Crystal & Space group & System & Theory & Work function φ [eV] \\
\hline
HfScC$_{2}$ (11-1) & P2$_{1}$/m, no. 11 & - & ML-DFT-r2SCAN & 3.72 \\
Hf2SiC & P63/mmc & (21-30) surface & ML-DFT-r2SCAN & 3.44 \\